| crystal | space group | system | theory | result |
|---|---|---|---|---|
| AuGaP2Se6 | P-31c | (10-11) surface | ML-r²SCAN+rVV10 | ionization potential (IP) 5.5 eV |
| La-Ir-In-Zn compound La4IrIn6Zn6 | Im-3m | - | ML-r²SCAN | formation energy -0.5 eV/atom |